## NiTaO₃ (nickel tantalum oxide) in Pmmm, #47
ML-r2SCAN results
E_form: -2.20 eV atom⁻¹

## YAg/AlN(101̄0) Schottky junction
ML-r2SCAN results
interface energy: 0.96 J m-2

## amorphous zirconium hafnium aluminum oxynitride (Zr₀.₇₄Hf₀.₁₆Al₀.₁O₁.₁₄₃N₀.₅₃₈)
ML-r2SCAN+rVV10 results
remark: a learned potential made the glass
ΔEf: -2.95 eV atom⁻¹

## BL AsCl₃
ML-r2SCAN+rVV10 results
remark: this method failed a lab check
work of adhesion (Wad): 0.168 J m-2

## TeGe2 in Cmcm, (101) surface
ML-LDA results
work function φ: 4.64 eV

## monolayer GeS contacted by NbS₂
ML-r2SCAN+rVV10 with HSE06 band edges results
remark: this method failed a lab check
φBn: 2.21 eV

## junction between In₀.₁₂₅Al₀.₄₃₇₅Ga₀.₄₃₇₅Sb and In₀.₃₁₂₅Al₀.₆₈₇₅As₀.₇₅Sb₀.₂₅, (001) orientation, at the in-plane lattice constant of In₀.₁₂₅Al₀.₈₇₅Sb
ML-HSE06 + spin-orbit coupling results
remark: this method failed a lab check
valence band offset (first layer relative to the second layer): 0.28 eV

## amorphous Si78N16B6 at 2.387 g/cm³
ML-r2SCAN+rVV10 results
remark: a learned potential made the glass
ΔEf: -0.01 eV atom⁻¹

## amorphous Fe54Y25Si21
ML-r2SCAN results
remark: a learned potential made the glass
ΔEf: -0.15 eV atom⁻¹

## junction between Hg₀.₅Zn₀.₅S₀.₃₁₂₅Te₀.₆₈₇₅ and ZnTe₀.₉₃₇₅Se₀.₀₆₂₅, (001) orientation, at the in-plane lattice constant of GaSb
ML-HSE06 + spin-orbit coupling results
remark: this method failed a lab check
valence band offset (first layer relative to the second layer): 0.03 eV

## Ba₆Ca₄As₂N₃F₅ in P3m1, #156, (011̄2) slab
ML-r2SCAN results
surface energy: 0.54 J m-2

## NaN₃ (sodium nitride) in Pnnm, #58, Cr on the Na site, at the defect's most favorable μ limit
ML-r2SCAN with HSE06 band edges results
remark: further charges may be stable
formation energy with the Fermi level at midgap: 3.09 eV

## amorphous silicon magnesium yttrium oxynitride (Si₀.₆₆Mg₀.₂₆Y₀.₀₈O₁.₀₃₅N₀.₄₄₃)
ML-r2SCAN with HSE06's shift results
remark: a learned potential made the glass; this method failed a lab check
estimated Tauc optical gap: 5.25 eV

## K₄GeSeS₃ in P1̄, #2
ML-HSE06 results
estimated VBM–CBM gap: 3.48 eV

## BaVO₂(PO₄) in P2₁/c, #14
ML-r2SCAN results
valence-band hole effective mass: 6.3 m_0

## Mg₂TiO₄ (magnesium titanium oxide) in Cm, #8, (1 3 1̄) slab
ML-r2SCAN results
E_vac − E_VBM: 6.20 eV

## junction between GaSb and Ga₀.₈₇₅In₀.₁₂₅Sb, (001) orientation, at the in-plane lattice constant of InP
ML-HSE06 + spin-orbit coupling results
remark: this method failed a lab check
valence band offset (first layer relative to the second layer): -0.05 eV

## ZnCo₂O₄ (zinc cobalt oxide) in Fd3̄m, #227
ML-r2SCAN results
shear modulus: 95 GPa

## Ni₂B/H-terminated diamond(111) Schottky junction
ML-r2SCAN with HSE06 band edges results
remark: this method failed a lab check
φBn: 4.68 eV

## Mn2TiSm in I4/mmm
ML-r2SCAN results
remark: 4f levels left out
estimated VBM–CBM gap: 0.00 eV

## Th₇CdHgGe₇Ir₇ in Amm2, #38
ML-r2SCAN results
electron-phonon resistivity at 300 K: 79 uOhm cm

## CuRh₂O₄ (copper rhodium oxide) in Fd3̄m, #227
ML-r2SCAN results
bulk modulus B0: 192 GPa

## intermetallic La₄Rh in Pm, #6
ML-r2SCAN results
bulk modulus B0: 28.9 GPa

## GaAs channel with an a-La₀.₈Sc₀.₂O₁.₀₉N₀.₂₇ dielectric
ML-r2SCAN with hybrid band edges results
remark: a learned potential made the glass; this method failed a lab check
conduction-edge offset (barrier for electrons): 1.33 eV

## Fr₃(B₁₂H₁₂)Br in R3̄m, #166
ML-r2SCAN results
remark: without LO-TO splitting
highest-frequency Γ mode without LO–TO splitting: 2611 1/cm

## interface between MoPt and a-SiO₂
ML-r2SCAN results
remark: a learned potential made the glass
work of separation with slabs frozen at the interface geometry: 0.96 J m-2

## Fe/InAs(001) Schottky junction
ML-r2SCAN results
interface energy: 2.97 J m-2

## RbPSeO₂ in Immm, #71, temp. 300 K
ML-r2SCAN+rVV10 results
lattice contribution to thermal conductivity in the isotopically pure limit: 1.00 W m⁻¹ K⁻¹

## Y₆TiCr₂B₇ (yttrium titanium chromium boride) in Cmcm, #63
ML-r2SCAN results
bulk modulus B0: 87 GPa

## amorphous Ti69As31 oxide
ML-r2SCAN+rVV10 results
remark: a learned potential made the glass
elastic modulus: 87 GPa

## Hf₄Ti₁₀As₁₅ (hafnium titanium arsenide) in P4/n, #85
ML-r2SCAN results
bulk modulus B0: 121 GPa

## intermetallic MnPd₃Al in Cmcm, #63, (1 3 1) slab
ML-r2SCAN results
r²SCAN adsorption energy of S: -1.69 eV